Y3AgZn2 (P-3m1, #164) / ML-DFT (r2SCAN) / rms band velocity at the Fermi level 4.0 ×10⁵ m/s
In2Sn2Sb2Pt5 (F-43m, #216) / ML-r2SCAN+rVV10 / rms band velocity at the Fermi level 7.2 ×10⁵ m/s
Pd5Ga2In (Pbam, #55) / ML-DFT (r2SCAN) / rms band velocity at the Fermi level 5.0 ×10⁵ m/s
Y8Sc3PTe4 (R-3m) / ML-DFT (r2SCAN) / rms band velocity at the Fermi level 2.1 ×10⁵ m/s
Sc11Zn3Ga4Ag6 (Cm, #8) / ML-DFT (r2SCAN) / rms band velocity at the Fermi level 2.5 ×10⁵ m/s
La2Al4AgGe3 (P-4m2, #115) / ML-DFT (r2SCAN) / rms band velocity at the Fermi level 5.7 ×10⁵ m/s
Zn2Co2CuAg2 (I213, #199) / ML-DFT (r2SCAN) / rms band velocity at the Fermi level 5.5 ×10⁵ m/s
Ca2In3As4Rh (Pm, #6) / ML-DFT (r2SCAN) / rms band velocity at the Fermi level 3.9 ×10⁵ m/s
Ca2Co3AgGe4 (P-4m2, #115) / ML-DFT (r2SCAN) / rms band velocity at the Fermi level 2.9 ×10⁵ m/s
Cr2Pd9Te (P63/mmc, #194) / ML-DFT (r2SCAN) / rms band velocity at the Fermi level 1.9 ×10⁵ m/s
Ba4GaO5 (P-43m) / ML-DFT (r2SCAN) / rms band velocity at the Fermi level 3.1 ×10⁵ m/s
Ba6ZnBi2 (P-62m, #189) / ML-r2SCAN+rVV10 / rms band velocity at the Fermi level 2.2 ×10⁵ m/s
IrRh2Ag (P4/mmm, #123) / ML-DFT (r2SCAN) / rms band velocity at the Fermi level 5.1 ×10⁵ m/s
HfNi4Nb (F-43m, #216) / ML-DFT (r2SCAN) / rms band velocity at the Fermi level 2.3 ×10⁵ m/s
In3Co5Ni6Bi18Ir10 (Pmc21) / ML-DFT (r2SCAN) / rms band velocity at the Fermi level 3.2 ×10⁵ m/s
La12Co6Ag (P-6m2, #187) / ML-DFT (r2SCAN) / rms band velocity at the Fermi level 2.1 ×10⁵ m/s
Ba4AlO (Pmn21) / ML-DFT (r2SCAN) / rms band velocity at the Fermi level 2.1 ×10⁵ m/s
Ba2Al3GaFe6 (Pnnm) / ML-DFT (r2SCAN) / rms band velocity at the Fermi level 2.8 ×10⁵ m/s
NbVAu (P-1, #2) / ML-DFT (r2SCAN) / rms band velocity at the Fermi level 2.8 ×10⁵ m/s
V2CSe2 (P-3m1) / ML-r2SCAN+rVV10 / rms band velocity at the Fermi level 3.1 ×10⁵ m/s
LaZr3Al2VSi2N2 (P3m1, #156) / ML-DFT (r2SCAN) / rms band velocity at the Fermi level 3.3 ×10⁵ m/s
Ca32Ni3BiPt8 (P1, #1) / ML-DFT (r2SCAN) / rms band velocity at the Fermi level 2.7 ×10⁵ m/s
Al3V2Ga3Ge3Pt10 (P1, #1) / ML-DFT (r2SCAN) / rms band velocity at the Fermi level 3.2 ×10⁵ m/s
Co3Al (I4/mmm) / ML-DFT (r2SCAN) / rms band velocity at the Fermi level 5.5 ×10⁵ m/s
Mg3Tl2Zn2 (Cmmm, #65) / ML-DFT (r2SCAN) / rms band velocity at the Fermi level 12 ×10⁵ m/s
La8SnAs5 (I-4, #82) / ML-r2SCAN+rVV10 / rms band velocity at the Fermi level 2.0 ×10⁵ m/s
Re5Sn6Pt9 (R-3m, #166) / ML-r2SCAN+rVV10 / rms band velocity at the Fermi level 2.7 ×10⁵ m/s
Zn4Ge4BiSb3AsP3 (P3m1, #156) / ML-r2SCAN+rVV10 / rms band velocity at the Fermi level 3.6 ×10⁵ m/s
Zr2VNi9 (P4/mmm, #123) / ML-DFT (r2SCAN) / rms band velocity at the Fermi level 2.2 ×10⁵ m/s
YZr2Sc4Bi3Sb (I-42d, #122) / ML-r2SCAN+rVV10 / rms band velocity at the Fermi level 2.3 ×10⁵ m/s
WPt5Cu2 (I4/mmm, #139) / ML-DFT (r2SCAN) / rms band velocity at the Fermi level 3.4 ×10⁵ m/s
Sc2Ge (P4/nmm, #129) / ML-DFT (r2SCAN) / rms band velocity at the Fermi level 2.8 ×10⁵ m/s